Machine-learning estimates, not calculations

{"compound": "cubic LaMg(110) grown on hexagonal close-packed Os(10-11)", "method": "surrogate r2SCAN+rVV10", "interface separation energy [J m⁻²]": 3.7}
{"compound": "Pnma Mg2SiO4(101) on P4/nmm BaHfN2(001)", "method": "surrogate r2SCAN+rVV10", "interface separation energy [J m⁻²]": 1.7}
{"compound": "matlockite-type NdOCl(001) grown on cubic SrSe(100)", "method": "surrogate r2SCAN+rVV10", "interface separation energy [J m⁻²]": 0.2}
{"compound": "tetragonal HgCdTe₂(100) [zincblende (110)] grown on C54 RuAl₂(111)", "method": "surrogate r2SCAN+rVV10", "interface separation energy [J m⁻²]": 1.4}
{"compound": "Fd-3m LaRh2(100) on C2221 BaNb2O6(021)", "method": "surrogate r2SCAN+rVV10", "remark": "this method failed a lab check: work of separation", "interface separation energy [J m⁻²]": 1.5}
{"compound": "fcc Cu(100) grown on cubic LaCd(110)", "method": "surrogate r2SCAN+rVV10", "interface separation energy [J m⁻²]": 2.4}
{"compound": "cubic LaMg₂(110) grown on NaCl-type ErAs(100)", "method": "surrogate r2SCAN+rVV10", "interface separation energy [J m⁻²]": 1.5}
{"compound": "tetragonal MoSi₂(110) grown on C11b TaNi₂(110)", "method": "surrogate r2SCAN+rVV10", "interface separation energy [J m⁻²]": 4.8}